Estimates, from a fitted model

compound | ML-estimated forbidden gap [electronvolts]
In0.3Bi1.7Se3 = 0.56
Ba1.85Sr0.15CaMoO6 = 2.73
Cd0.95Ga0.05O = 2.71
CsTbTe2O6 = 3.54
Sr0.7Ca2.3AsBr3 = 2.76
BiMn2NaO6 = 1.37
Ag3KS2 = 1.29
CaGeP2 = 1.80